Machine-learning estimates, not calculations

{"compound": "P42/mnm RuO2(100) on Pnma Sb2S3(101)", "method": "surrogate r2SCAN+rVV10", "remark": "this method failed a lab check: work of separation", "separation work [J/m^2]": 0.72}
{"compound": "Immm Nb3B4(001) on I4/mcm V5Si3(110)", "method": "surrogate r2SCAN+rVV10", "separation work [J/m^2]": 5.3}
{"compound": "rhombohedral CuGaO2(01-12) on top of orthorhombic GeSe(100)", "method": "surrogate r2SCAN+rVV10", "separation work [J/m^2]": 0.53}
{"compound": "Fd-3m LuRh2(100) on Fm-3m KF(100)", "method": "surrogate r2SCAN+rVV10", "remark": "this method failed a lab check: work of separation", "separation work [J/m^2]": 0.98}
{"compound": "cubic RhSi(110) on top of cubic KZnF3(110)", "method": "surrogate r2SCAN+rVV10", "remark": "this method failed a lab check: work of separation", "separation work [J/m^2]": 0.57}
{"compound": "hexagonal Ti(0001) on top of monoclinic MgGeO3(110)", "method": "surrogate r2SCAN+rVV10", "remark": "this method failed a lab check: work of separation", "separation work [J/m^2]": 2.66}
{"compound": "Pu2C3-type Y2C3(110) on top of cubic PbS(110)", "method": "surrogate r2SCAN+rVV10", "remark": "this method failed a lab check: work of separation", "separation work [J/m^2]": 1.89}
{"compound": "P6/mmm ZrB2(11-20) on Cmcm Hf3AlN(010)", "method": "surrogate r2SCAN+rVV10", "separation work [J/m^2]": 4.64}
{"compound": "hexagonal BaAg5(0001) on top of trigonal PtSe2(0001)", "method": "surrogate r2SCAN+rVV10", "separation work [J/m^2]": 0.97}
{"compound": "Pm-3m Ni3Si(100) on Fm-3m LuS(100)", "method": "surrogate r2SCAN+rVV10", "separation work [J/m^2]": 2.88}
{"compound": "hexagonal NbAu2(10-10) on top of tetragonal FeF2(101)", "method": "surrogate r2SCAN+rVV10", "remark": "this method failed a lab check: work of separation", "separation work [J/m^2]": 2.37}
{"compound": "hexagonal WC(10-10) on top of cubic ZnS(110)", "method": "surrogate r2SCAN+rVV10", "remark": "this method failed a lab check: work of separation", "separation work [J/m^2]": 0.9}
{"compound": "tetragonal CoPt(001) on top of tetragonal BaMoO4(112)", "method": "surrogate r2SCAN+rVV10", "remark": "this method failed a lab check: work of separation", "separation work [J/m^2]": 1.09}
{"compound": "cubic TaC(100) on top of cubic TiC(100)", "method": "surrogate r2SCAN+rVV10", "separation work [J/m^2]": 4.31}
{"compound": "fcc Au(111) on top of monoclinic MoO2(10-1)", "method": "surrogate r2SCAN+rVV10", "separation work [J/m^2]": 0.65}
{"compound": "Fm-3m Cu(110) on Pnna GeAsSe(001)", "method": "surrogate r2SCAN+rVV10", "remark": "this method failed a lab check: work of separation", "separation work [J/m^2]": 1.07}
{"compound": "hexagonal HfB2(0001) on top of 4H SiC(0001)A", "method": "surrogate r2SCAN+rVV10", "remark": "this method failed a lab check: work of separation", "separation work [J/m^2]": 5.42}
{"compound": "fcc Cu(100) on top of stannite Cu2CdSnTe4(001)", "method": "surrogate r2SCAN+rVV10", "remark": "this method failed a lab check: work of separation", "separation work [J/m^2]": 1.47}
{"compound": "P42/mnm IrO2(100) on P4/mmm PdHg(111)", "method": "surrogate r2SCAN+rVV10", "separation work [J/m^2]": 1.73}
{"compound": "α-Pt2Si(101) on top of hexagonal Zn(0001)", "method": "surrogate r2SCAN+rVV10", "separation work [J/m^2]": 2.24}
{"compound": "cubic SrTl(100) on top of hexagonal SrAs(10-10)", "method": "surrogate r2SCAN+rVV10", "remark": "this method failed a lab check: work of separation", "separation work [J/m^2]": 1.15}
{"compound": "orthorhombic ZrPtGe(100) on top of orthorhombic V3B4(001)", "method": "surrogate r2SCAN+rVV10", "separation work [J/m^2]": 4.11}
{"compound": "Pm-3n V3Sb(100) on F-43m ZnS(100)", "method": "surrogate r2SCAN+rVV10", "remark": "this method failed a lab check: work of separation", "separation work [J/m^2]": 2.36}
{"compound": "rock-salt MgO(100) on top of cubic Ge(111)", "method": "surrogate r2SCAN+rVV10", "separation work [J/m^2]": 0.38}
{"compound": "monoclinic CoGe(100) on top of monoclinic NbSb2(10-1)", "method": "surrogate r2SCAN+rVV10", "separation work [J/m^2]": 2.38}
{"compound": "Zr(0001)/MoN-terminated δ-MoN-type MoN(11−20) stack", "method": "surrogate r2SCAN+rVV10", "remark": "this method has passed no lab check, and failed one on pairs that react", "ideal work of separation (W_sep) [J/m^2]": 4.53}
{"compound": "La(111)/Mo-terminated rhombohedral MoB2-type MoB2(0001) stack", "method": "surrogate r2SCAN+rVV10", "remark": "this method has passed no lab check, and failed one on pairs that react", "ideal work of separation (W_sep) [J/m^2]": 2.99}
{"compound": "P63/mmc Dy(0001) on F-43m YPtSb(110)", "method": "surrogate r2SCAN+rVV10", "remark": "this method failed a lab check: work of separation", "separation work [J/m^2]": 2.46}
{"compound": "Rh(001)/CrB-type YSi(010) stack", "method": "surrogate r2SCAN+rVV10", "remark": "this method has passed no lab check, and failed one on pairs that react", "ideal work of separation (W_sep) [J/m^2]": 3.67}
{"compound": "tetragonal WSi2(101) on top of rhombohedral KLaS2(10-14)", "method": "surrogate r2SCAN+rVV10", "remark": "this method failed a lab check: work of separation", "separation work [J/m^2]": 0.86}
{"compound": "F-43m BAs(110) on F-43m LiZnN(110)", "method": "surrogate r2SCAN+rVV10", "separation work [J/m^2]": 2.64}
{"compound": "AgMg(110)/δ-MoN-type MoN(0001) stack", "method": "surrogate r2SCAN+rVV10", "remark": "this method has passed no lab check, and failed one on pairs that react", "ideal work of separation (W_sep) [J/m^2]": 2.61}